ML estimates

With ML-r²SCAN, we obtain for 46Ga$_2$O$_3$–27.7SnO$_2$–26.3CaO glass (mol%) (remark: a learned potential made the glass) a DC dielectric constant of 12. Calculations on 47.3Bi$_2$O$_3$–31.2Al$_2$O$_3$–21.4TiO$_2$ glass (mol%) with ML-r²SCAN (remark: a learned potential made the glass) yield a DC dielectric constant of 20. Calculations on 19.8In$_2$O$_3$–32.3WO$_3$–24ZnO–24SiO$_2$ glass (mol%) with ML-r²SCAN (remark: a learned potential made the glass) yield a DC dielectric constant of 11. With ML-r²SCAN, we obtain for amorphous Hf51La41Al8 oxide (remark: a learned potential made the glass) a DC dielectric constant of 21. With ML-r²SCAN, we obtain for 37.8La$_2$O$_3$–35TiO$_2$–25.2MgO–2.1P$_2$O$_5$ glass (mol%) (remark: a learned potential made the glass) a DC dielectric constant of 22. Calculations on amorphous Si56Al44 oxynitride with 37% N with ML-r²SCAN (remark: a learned potential made the glass) yield a DC dielectric constant of 8. Calculations on 73HfO$_2$–20SiO$_2$–7MgO glass (mol%) with ML-r²SCAN (remark: a learned potential made the glass) yield a DC dielectric constant of 15. With ML-r²SCAN, we obtain for Hf$_{0.67}$Y$_{0.17}$Zr$_{0.16}$O$_{0.822}$N$_{0.729}$ glass (remark: a learned potential made the glass) a DC dielectric constant of 25. Calculations on As$_{20}$Se$_{52}$S$_{21}$Te$_7$ glass with ML-r²SCAN (remark: a learned potential made the glass) yield a DC dielectric constant of 10. With ML-r²SCAN, we obtain for Al$_{0.56}$Si$_{0.35}$B$_{0.09}$O$_{1.177}$N$_{0.332}$ glass (remark: a learned potential made the glass) a DC dielectric constant of 7.2. Calculations on Zr$_{0.48}$Sr$_{0.42}$Si$_{0.1}$O$_{1.312}$N$_{0.179}$ glass with ML-r²SCAN (remark: a learned potential made the glass) yield a DC dielectric constant of 16. Calculations on 32.8Li$_2$O–31.1In$_2$O$_3$–36.1SiO$_2$ glass (mol%) with ML-r²SCAN (remark: a learned potential made the glass) yield a DC dielectric constant of 11. With ML-r²SCAN, we obtain for Hf$_{0.43}$Sc$_{0.38}$Al$_{0.19}$O$_{1.005}$N$_{0.473}$ glass (remark: a learned potential made the glass) a DC dielectric constant of 20. Calculations on 55.2Y$_2$O$_3$–17.2Sc$_2$O$_3$–13.8ZrO$_2$–13.8HfO$_2$ glass (mol%) with ML-r²SCAN (remark: a learned potential made the glass) yield a DC dielectric constant of 20. With ML-r²SCAN, we obtain for As$_5$Se$_{46}$Te$_{49}$ glass (remark: a learned potential made the glass) a DC dielectric constant of 24. Calculations on Pb$_{0.56}$Mg$_{0.44}$O$_{0.655}$N$_{0.23}$ glass with ML-r²SCAN (remark: a learned potential made the glass) yield a DC dielectric constant of 17. With ML-r²SCAN, we obtain for amorphous Ga56Ge44 (remark: a learned potential made the glass) a DC dielectric constant of 21. With ML-r²SCAN, we obtain for 78.8SiO$_2$–13.3Al$_2$O$_3$–7.9B$_2$O$_3$ glass (mol%) (remark: a learned potential made the glass) a DC dielectric constant of 4.3. With ML-r²SCAN, we obtain for amorphous Mo68Ba17Al15 oxide (remark: a learned potential made the glass) a DC dielectric constant of 11. Calculations on C$_{24}$Ti$_{13}$Te$_{37}$Se$_{26}$ glass with ML-r²SCAN (remark: a learned potential made the glass) yield a DC dielectric constant of 18. Calculations on amorphous Si43Al29Hf28 oxide with ML-r²SCAN (remark: a learned potential made the glass) yield a DC dielectric constant of 8. Calculations on 94.7SiO$_2$–5.3Ta$_2$O$_5$ glass (mol%) with ML-r²SCAN (remark: a learned potential made the glass) yield a DC dielectric constant of 4.5. With ML-r²SCAN, we obtain for amorphous Ge29Si12Te45S14 (remark: a learned potential made the glass) a DC dielectric constant of 17. With ML-r²SCAN, we obtain for amorphous Y59Hf28Ta13 oxide (remark: a learned potential made the glass) a DC dielectric constant of 20.